Estimates, from a fitted model

Columns: ML-estimated fundamental band gap [eV]; ML-estimated thermal conductivity [W/m·K]; ML-estimated indentation hardness [GPa]; ML-estimated mean atomic volume [Å³]
PbAgO2Br = 2.2 0.59 1.20 19.31
ZnIn2Te2.8Se1.2 = 1.5 1.7 1.69 31.0
Rb2SnBr5.76I0.24 (Fm-3m, No. 225) = 2.6 0.55 0.70 34.6
Sr3Lu2Ge3O12 = 4.8 3.1 7.8 14.01
Cs2Sn(PtS2)2 = 2.2 1.1 1.68 28.5
Rb3TmSe8P2 = 2.2 0.63 1.41 30.9
Al0.62In0.38As (F-43m, No. 216) = 1.8 8.0 4.85 24.4
Gd1.88Dy0.12O3 = 5.4 4.0 7.8 15.70
NbNa2.4K0.6Te4 = 1.6 0.65 0.94 33.9
Ba0.15Sr0.85Zn2N2 = 1.6 4.0 7.0 14.04
NaLiSb2S4 = 1.5 1.2 1.07 22.7
MgScGaSe4 = 1.9 1.7 2.87 24.1
Cu3NbS3.96Se0.04 = 2.6 3.9 3.28 20.3
PdNCl = 1.6 13 2.91 18.10
NaGaGeO4 = 5.1 4.0 4.92 13.95
TiCd0.95Cu0.05O3 = 3.3 3.4 6.9 11.52
Cd0.98Cu0.02Se = 1.8 5.2 0.91 27.8
Ag3SBr0.53Cl0.47 = 1.2 0.28 0.50 21.6
CaZn2Sb0.5As1.5 = 0.64 2.5 3.27 22.2
K8S6Pb = 2.1 1.0 0.83 30.8
Sn3PSe4Br = 1.6 0.67 0.93 27.5
SrTe5Cr2O14 = 2.8 1.4 5.1 14.91
Ba5NbN5 = 1.5 1.3 3.87 22.3
CsBPb5O12 = 2.0 1.5 4.08 15.35